Properties predicted by machine learning for possibly hypothetical materials

When the (11-21) surface of Mg6ZnAl intermetallic (space group P-6m2) is calculated with ML-r2SCAN, the work function is 3.8 eV.